Approximate values from a learned model for possibly hypothetical materials:

X1 oxyorthosilicate-type La2SiO5(100)/Be(0001) interface by ML-r2SCAN+rVV10 (remark: this method failed a lab check) → reversible work per unit area to separate the interface into two free surfaces 0.94 J/m²